Read every value below as a machine-learned estimate of what the stated method would give, not as a calculation or measurement. Some random noise has been added.

The entry for ZrGe₂ on Si(100) with interstitial Pd at the interface (remark: an idealized interface) records the ML-DFT-r2SCAN dopant segregation energy (positive if the dopant prefers the semiconductor interior to every interface site) as -1.75 eV.
Estimated segregation energy per dopant atom for the ZrSi (FeB type)/Si(110) heterointerface hosting the Fe_i defect (remark: an idealized interface) (ML-DFT-r2SCAN): about -3.0 eV.
Modelling Sb on a host lattice site at the interface between HfIr₃ (relaxed from COD 1522740) and Si(100) (remark: an idealized interface) with ML-DFT-r2SCAN, one finds that the segregation energy (dopant energy at the best interface site minus that inside the semiconductor) is -1.1 eV.
With exchange and correlation described by ML-DFT-r2SCAN, the energy of segregation (dopant at the optimal interface site minus dopant in the semiconductor) for As on a host lattice site at the alpha-FeSi₂ (tetragonal)/Ge(100) interface (remark: an idealized interface) is about -1.61 eV.
The ML-DFT-r2SCAN prediction for the bulk-to-interface segregation energy of the Nb_i defect at the TaV₂ (relaxed from COD 1527465)/Si(110) interface (remark: an idealized interface) is -2.6 eV.
ML-DFT-r2SCAN puts the best-site segregation energy (interface minus semiconductor interior) for B at a site normally held by Si in the interfacial region of Zr₂Si/Si(111) (remark: an idealized interface) at about -0.4 eV.
[ML-DFT-r2SCAN] The energy of segregation (dopant at the optimal interface site minus dopant in the semiconductor) for a substitutional Al atom located at the Si(111)/TiPt₃ boundary (remark: an idealized interface) is -1.58 eV.
Using ML-DFT-r2SCAN, we find that the dopant segregation energy (positive if the dopant prefers the semiconductor interior to every interface site) for Hf on Si(110) with the Zn_i defect at the interface (remark: an idealized interface) is -2.57 eV.
The entry for Zn at a site normally held by Si at the junction of ScSi and Si(111) (remark: an idealized interface) records the ML-DFT-r2SCAN minimum segregation energy (interface minus semiconductor interior, at the most favourable site) as -1.88 eV.
Note that the ML-DFT-r2SCAN segregation energy (best interface site versus semiconductor bulk, negative values favour pile-up) for substitutional Sb on the Si site at the plane of contact between Cr₃Si (A15) and Si(110) (remark: an idealized interface) is -0.83 eV.
Here the segregation energy per dopant atom for the V₂B₃ (relaxed from COD 1510956)/Si(100) interface with the Al_i defect (remark: an idealized interface) is given by ML-DFT-r2SCAN as -2.83 eV.
Estimated solute segregation energy (energy with the dopant at its preferred interface site less that with it in the semiconductor) for the Ag_i defect at the interface that Si(111) forms with Nb₃In (remark: an idealized interface) (ML-DFT-r2SCAN): about -2.2 eV.
The best-site segregation energy (interface minus semiconductor interior) obtained with ML-DFT-r2SCAN for a substitutional Zn atom in the interfacial region of V₅Si₃ (relaxed from COD 1539602)/SiGe(100) (remark: an idealized interface) is about -1.1 eV.
Using ML-DFT-r2SCAN, we find that the energy of segregation (dopant at the optimal interface site minus dopant in the semiconductor) for the NbSi₂ (CrSi2 type)/SiGe(100) interface with the F_i defect (remark: an idealized interface) is about -0.3 eV.
The ML-DFT-r2SCAN functional places the segregation energy for the Cl interstitial in the interfacial region of Pb/Si(111) (remark: an idealized interface) at about -4.4 eV.
